Calculated results with some random noise added

Compound, Space group, System, Theory, Remark, Result
Cu2O, Pn-3m, vacancy of Cu next to a vacancy of Cu, approximate hybrid DFT (HSE06), the host may rearrange around v_Cu–v_Cu(-1); the host may rearrange around v_Cu(0), Eb for V_{Cu}[−1] + V_{Cu}[0] → (V_{Cu}–V_{Cu})[−1] (positive means attraction) 0.36 eV
α-quartz O2Si, -, defect pair of interstitial Na and substitutional B on the Si site, approximate hybrid DFT (HSE06), -, Eb for neutral pair from neutral constituents (positive means attraction) 6.61 eV
hafnon (HfO4Si), -, defect pair of substitutional La on the Hf site and substitutional La on the Hf site, approximate hybrid DFT (HSE06), -, Eb for neutral pair from neutral constituents (positive means attraction) 0.35 eV
wurtzite AlN, P63mc, Hf on Al's site next to a vacancy of Al, approximate hybrid DFT (HSE06), v_Al can rearrange into a lower defect, Eb for Hf_{Al}[+1] + V_{Al}[0] → (Hf_{Al}–V_{Al})[+1] (positive means attraction) 0.24 eV
monoclinic Ga2O3, -, defect pair of interstitial Li and substitutional Be on the Ga site, approximate hybrid DFT (HSE06), -, Eb for Be_{Ga}[−1] + Li_{i}[+1] → (Be_{Ga}–Li_{i})[0] (positive means attraction) 1.56 eV
zinc-blende GaP, F-43m, Mg on Ga's site next to Te on P's site, approximate hybrid DFT (HSE06), -, Eb for neutral pair from neutral constituents (positive means attraction) 2.89 eV
monoclinic HfO2, -, defect pair of interstitial F and substitutional Sc on the Hf site, approximate hybrid DFT (HSE06), Sc_Hf–F_i can rearrange into a lower defect; F_i can rearrange into a lower defect, Eb for Sc_{Hf}[−1] + F_{i}[−1] → (Sc_{Hf}–F_{i})[−2] (positive means attraction) -0.15 eV
diamond cubic Si, -, defect pair of a N substitutional and an Al substitutional, approximate hybrid DFT (HSE06), -, Eb for neutral pair from neutral constituents (positive means attraction) 2.17 eV
alpha-Al2O3, -, defect pair of a vacancy on the Al sublattice and substitutional Mg on the Al site, approximate hybrid DFT (HSE06), Mg_Al–v_Al(0) can rearrange into a lower defect; Mg_Al–v_Al can rearrange into a lower defect; v_Al can rearrange into a lower defect, Eb for neutral pair from neutral constituents (positive means attraction) 1.31 eV
MgO, Fm-3m, Li on Mg's site next to Ti on Mg's site, approximate hybrid DFT (HSE06), -, Eb for Li_{Mg}[−1] + Ti_{Mg}[+2] → (Li_{Mg}–Ti_{Mg})[+1] (positive means attraction) 1.07 eV
cubic O3Sc2, -, defect pair of substitutional Zr on the Sc site and substitutional Mg on the Sc site, approximate hybrid DFT (HSE06), -, Eb for Mg_{Sc}[−1] + Zr_{Sc}[+1] → (Mg_{Sc}–Zr_{Sc})[0] (positive means attraction) 0.08 eV
wurtzite GaN, -, defect pair of substitutional O on the N site and substitutional O on the N site, approximate hybrid DFT (HSE06), -, Eb for neutral pair from neutral constituents (positive means attraction) -0.29 eV
cubic SZn, -, defect pair of interstitial H and substitutional Ag on the Zn site, approximate hybrid DFT (HSE06), -, Eb for Fermi level at the conduction band minimum (positive means attraction) -0.55 eV
hexagonal La2O3, P-3m1, F on O's site next to Hf on La's site, approximate hybrid DFT (HSE06), -, Eb for F_{O}[−1] + Hf_{La}[−1] → (F_{O}–Hf_{La})[−2] (positive means attraction) 0.53 eV
4H-SiC, P63mc, C on Si's site next to P on Si's site, approximate hybrid DFT (HSE06), -, Eb for C_{Si}[0] + P_{Si}[+1] + 2 e⁻ → (C_{Si}–P_{Si})[−1] (positive means attraction) 0.29 eV
HfZrO4, Pc, "La on Zr's site next to Y on Zr's site, an ordered alloy", approximate hybrid DFT (HSE06), -, Eb for La_{Zr}[0] + Y_{Zr}[0] → (La_{Zr}–Y_{Zr})[0] (positive means attraction) 0.51 eV